| compound | space group | system | functional | remark | result |
|---|---|---|---|---|---|
| Ra12SrO6(O2)7 | #148 | - | ML-r²SCAN | - | formation enthalpy -2.21 eV atom⁻¹ |
| gallium nitride (0001) contacted by Rh2Sb | - | - | ML-r2SCAN with HSE06 band edges | this method failed a lab check | Ec − EF at the interface 0.74 eV |
| LiAcHf2N4 | #63 | - | ML-r²SCAN | - | effective mass of electrons 0.39 m0 |
| Pt2Cd | #131 | (100) slab | ML-r2SCAN+rVV10 | - | E_surf 1.71 J/m^2 |
| SrPt(AsO4)2 | #15 | - | ML-r²SCAN | - | clamped-ion dielectric permittivity ε(∞) 3.88 |
| orthorhombic perovskite HoGaO3 | - | (121) slab | ML-GGA-PBEsol | 4f levels left out | ionization energy 6.52 eV |
| glassy Al2O3–B2O3–Y2O3 (63 mol% Al2O3, 30 mol% B2O3, 7 mol% Y2O3) | - | - | ML-r2SCAN+rVV10 | a learned potential made the glass | elastic modulus (E) 118 GPa |
| magnesium difluoride (MgF2) | #225 | - | ML-HSE | - | estimated bandgap 9.25 eV |